Estimates for ideal, clean interfaces

We ran ML-predicted r2SCAN+rVV10 on BaI2 (101) with a trigonal SiO2 (10-10) overlayer and found that its work of separation per unit area is 0.68 J m⁻².